Machine-learning estimates, not calculations

Compound  Space group  System  Method  Remark  Result
m-hafnium oxide  -  Sc-Ag pair (ScHf–AgHf)  estimated HSE06 hybrid DFT  -  pairing energy (Ag_Hf′′ + Sc_Hf′ → (Ag_Hf–Sc_Hf)′′′, isolated defects minus complex) -0.17 eV
zinc-blende Si₀.₅Ge₀.₅  -  N-As pair (Nᵢ–As_Si), an ordered alloy  ML-estimated HSE06 hybrid DFT  -  pairing energy (As_Si• + Nᵢ′ → (As_Si–Nᵢ)×, isolated defects minus complex) 0.54 eV
GaN (gallium nitride)  -  C-C pair (Cᵢ–C_N)  ML-HSE06 hybrid DFT  -  pairing energy (C_N× + Cᵢ•• → (C_N–Cᵢ)••, isolated defects minus complex) 2.22 eV
θ-alumina  No. 12  Fe-Y pair (Feᵢ–Y_Al)  ML-HSE06 hybrid DFT  -  pairing energy (Fermi energy at the valence band edge, isolated defects minus complex) -0.03 eV
diamond cubic Si  Fd-3m  Ba on Si's site next to Bi on Si's site  ML-estimated HSE06 hybrid DFT  -  pairing energy (neutral defects, isolated defects minus complex) 1.22 eV
AlN (aluminum nitride)  -  N-Mn pair (Nᵢ–Mn_Al)  estimated HSE06 hybrid DFT  -  pairing energy (Mn_Al× + Nᵢ• → (Mn_Al–Nᵢ)•, isolated defects minus complex) 1.1 eV
C (carbon)  No. 227  K-Be pair (Kᵢ–Be_C)  ML-HSE06 hybrid DFT  -  pairing energy (Be_C× + Kᵢ• → (Be_C–Kᵢ)•, isolated defects minus complex) 2.2 eV
ordered Hf₀.₅Zr₀.₅O₂  No. 7  Re-Ga pair (ReHf–GaHf), an ordered alloy  surrogate HSE06 hybrid DFT  -  pairing energy (neutral defects, isolated defects minus complex) 3.15 eV
4H-silicon carbide  -  N-Cu pair (Nᵢ–Cuᵢ)  ML-HSE06 hybrid DFT  -  pairing energy (Fermi energy at mid-gap, isolated defects minus complex) 1.31 eV
ZnO (zinc oxide)  -  diffusion of the Ge_Zn-V_Zn complex, neutral  surrogate r2SCAN meta-GGA  -  migration barrier 1.69 eV
ZrO₂ (zirconia)  No. 14  migration of the Hf interstitial, monoclinic, +3 charge state  ML-r2SCAN meta-GGA  -  migration barrier 2.49 eV
anatase TiO2  I41/amd  Mn on Ti's site next to N on O's site  estimated HSE06 hybrid DFT  -  pairing energy (Mn_Ti× + N_O••••• → (Mn_Ti–N_O)•••••, isolated defects minus complex) 0.28 eV
zinc-blende ZnS  F-43m  Y on Zn's site next to Y on Zn's site  ML-predicted HSE06 hybrid DFT  -  pairing energy (Fermi energy at mid-gap, isolated defects minus complex) -0.33 eV
CuAu-I ordered InGaAs2  P-4m2  C on As's site next to interstitial O, an ordered alloy  surrogate HSE06 hybrid DFT  -  pairing energy (C_As′ + Oᵢ× → (C_As–Oᵢ)′, isolated defects minus complex) 0.55 eV
zinc-blende GaAs  F-43m  Lu on Ga's site next to a vacancy of Ga  surrogate HSE06 hybrid DFT  shallow levels aren't counted  acceptor ionization energy (0/-) 0.23 eV
tetragonal rutile tin dioxide  -  Y-S pair (YSn–SO)  surrogate HSE06 hybrid DFT  shallow levels aren't counted  (+/-) thermodynamic transition level below the conduction band edge 0.99 eV